Within ML-r2SCAN+U, Cu2Si2O5 [Fmm2] is found to have a formation enthalpy of -2.1 eV per atom. Within an ML model of a learned potential, MgO-SiO2-Al2O3 glass (molar ratio 44.8:40.2:14.9) is found to have a density of 2.7 g/cm³. Within ML-DFT-r2SCAN, the (331) surface plane of Heusler FeNi2Al is found to have a work function φ of 4.5 eV. Within ML-DFT-r2SCAN, La4Ni2Fe [Fdd2] is found to have a ħω_p of 1.7 eV. GeO2-ZrO2-HfO2-SiO2 glass (molar ratio 44:21:18:17) was studied in ML-r2SCAN with HSE06's shift (remark: a learned potential made the glass; this method failed a lab check), where its predicted Tauc band gap equals 5.4 eV. Within ML-DFT-r2SCAN, the amorphous Al2O3/crystalline VN interface (remark: a learned potential made the glass) is found to have an unrelaxed W_sep of 1.3 J m-2. Within ML-r2SCAN+rVV10, C4H12N4O6 [P4/n] is found to have an average electron effective mass of 4 m0. Within ML-r2SCAN with HSE06's shift, Se88Al12 glass (remark: a learned potential made the glass; this method failed a lab check) is found to have a predicted Tauc band gap of 1.4 eV. Na5ScB6CO4 [P-3m1] was studied in ML-r2SCAN+rVV10, where its predicted band gap equals 0.0 eV. Al16Hf6GeSiO40 [Pmm2] was studied in ML-DFT-r2SCAN, where its low-frequency dielectric constant equals 10. MgAg2WTe6 [P-1] was studied in ML-r2SCAN+rVV10, where its formation enthalpy equals -0.2 eV per atom. the amorphous Al2O3/PdSc interface was studied in ML-DFT-r2SCAN (remark: a learned potential made the glass; this method failed a lab check), where its EWF equals 3.6 eV. La0.76Y0.24O0.75N0.5 glass was studied in ML-r2SCAN+rVV10 (remark: a learned potential made the glass), where its formation energy equals -2.7 eV per atom. MgZr4O9 [C2/m] was studied in ML-DFT-r2SCAN, where its average electron effective mass equals 1.6 m0. Within ML-r2SCAN+rVV10, the AlPO4(10−12) (berlinite type)/Au(111) interface (remark: this method failed a lab check) is found to have a reversible work per unit area to separate the interface into two free surfaces of 0.4 J m-2. Within ML-r2SCAN+rVV10, the ZrO2(110) (polar orthorhombic hafnia structure)/Sc(0001) interface (remark: this method failed a lab check) is found to have a reversible work per unit area to separate the interface into two free surfaces of 2.5 J m-2. Al0.65Si0.35O1.14N0.36 glass was studied in an ML model of a learned potential, where its density equals 2.8 g/cm³. La3PSe2 [P3m1] was studied in ML-r2SCAN+rVV10, where its incompressibility equals 74 GPa. Ru(0001) on KMgF3(110) (cubic perovskite structure) was studied in ML-r2SCAN+rVV10 with HSE06 band edges, where its E_c − E_F at the interface equals 3.6 eV. K2GeOS2 [C2/m] was studied in ML-r2SCAN and r2SCAN+rVV10, where its low-frequency dielectric constant equals 6.4. AlS [R3m] was studied in ML-rev-vdW-DF2, where its formation enthalpy equals -0.9 eV per atom. Within ML-DFT-r2SCAN, the Hg–S antisite pair in HgS [F-43m] (charge: 0) is found to have a formation energy of a pair of neighbouring anti-site defects of 2.9 eV. Within an ML model of a dielectric-dependent hybrid+SOC, SrTiO3/Ca0.5Pb0.5SnO3 on CaHf0.75Ge0.25O3(001) (remark: this method failed a lab check) is found to have a valence band offset (first layer relative to the second layer) of -0.6 eV. Zr5Sn3S [P63/mcm] was studied in ML-r2SCAN+rVV10, where its incompressibility equals 124 GPa. Y2Pt3AuGa4 [P-4m2] was studied in ML-DFT-r2SCAN, where its formation enthalpy equals -1.0 eV per atom. Within ML-DFT-r2SCAN, Ca2ZnAsN [P63/m] (remark: without LO-TO splitting) is found to have a maximum zone-center phonon frequency (no LO-TO splitting) of 596 cm⁻¹. An interstitial H atom in LaTaO4 [P21/c] was studied in an ML model of the study of a defect (r2SCAN, against HSE06's band edges) (remark: further charges may be stable), where its defect formation energy E_f (E_F at midgap, most favorable chemical potentials) equals 0.1 eV. Se16H6O8Sr2 [F23] was studied in ML-r2SCAN+rVV10, where its shear modulus equals 9 GPa. the In0.4375Ga0.5625As0.6875P0.3125/ZnS0.125Se0.5Te0.375 heterojunction, (001) orientation, at the in-plane lattice constant of GaAs was studied in ML-HSE06+SOC (remark: this method failed a lab check), where its conduction band offset (second layer relative to the first layer) equals 0.5 eV. Within ML-DFT-HSE06, Mg2TiSi3O10 [P4/mmm] is found to have an electronic contribution to the dielectric constant of 2.8. Within ML-DFT-r2SCAN, the amorphous HfO2/Os3Pt interface, with 4.5 O/nm² at the interface (remark: a learned potential made the glass) is found to have an unrelaxed W_sep of 2.2 J m-2. Within ML-DFT-HSE06, Al0.52Si0.48O0.93N0.54 glass (remark: a learned potential made the glass) is found to have a predicted E_gap (incl. tail states) of 4.3 eV.